Surrogate-model predictions

Within ML-r2SCAN+rVV10, P63/mmc Nb2AlC(0001) on R-3m KPrO2(0001) (remark: this method failed a lab check: work of separation) is found to have a work of separation of 0.4 J/m².
a film of rhombohedral HgIn(011̄2) on hexagonal MoSe₂(0001) was studied in ML-r2SCAN+rVV10 (remark: this method failed a lab check: work of separation), where its work of separation equals 0.5 J/m².
a film of orthorhombic Co₂Si(101) on L10 NbIr(101) was studied in ML-r2SCAN+rVV10, where its work of separation equals 4.7 J/m².
a film of zircon-type GdVO₄(100) on scheelite-type ZrGeO₄(112) was studied in ML-r2SCAN+rVV10, where its work of separation equals 1.8 J/m².
a film of tetragonal ZrH₂(101) on orthorhombic SrCaGe(100) was studied in ML-r2SCAN+rVV10 (remark: this method failed a lab check: work of separation), where its work of separation equals 0.7 J/m².
Within ML-r2SCAN+rVV10, P63/mmc La(0001) on Pm-3m NdZn(111) is found to have a work of separation of 2.1 J/m².
a film of hexagonal AlB₂(101̄1) on 413 MAX phase AlTi₄N₃(0001) was studied in ML-r2SCAN+rVV10, where its work of separation equals 4.8 J/m².
a film of hexagonal Ru(0001) on hcp Tl(101̄0) was studied in ML-r2SCAN+rVV10, where its work of separation equals 2.4 J/m².